formula & space group & method & result \\
\hline
Hf$_{3}$MgLiN$_{4}$ & R3m, rhombohedral & ML-r²SCAN & energy of the lowest-lying plasmon 2.9 eV \\
AmFeYNaO$_{6}$ & F$\bar{4}$3m, cubic & ML-r2SCAN+U shifted to the HSE06 gap & refractive index at 589 nm 2.82 \\